Machine-learning estimates, not calculations

{"formula": "Cu₃NbSe₄(100)/cubic PbTiO₃(100) stack", "xc": "estimated r2SCAN+rVV10", "work of separation (WoS) [J/m²]": 1}
{"formula": "Ta₃B₂(110)/LaZn(110) stack", "xc": "estimated r2SCAN+rVV10", "work of separation (WoS) [J/m²]": 3.4}